Machine-learning estimates, not calculations

* bixbyite indium oxide in Ia3̄, #206, diffusion of the I_O-V_O complex, +3 charge state: estimated r2SCAN meta-GGA migration barrier 2.56 eV
* β-gallium oxide in C2/m, #12, tin interstitial migration, neutral: estimated HSE06 hybrid DFT migration barrier 0.61 eV
* ZrO2 in P42/nmc, Au migration by the interstitial mechanism, tetragonal, charge +3: surrogate r2SCAN meta-GGA migration barrier 1.99 eV
* TiO2 in I41/amd, Se migration by the interstitial mechanism, anatase, charge 0: ML-predicted r2SCAN meta-GGA migration barrier 1.13 eV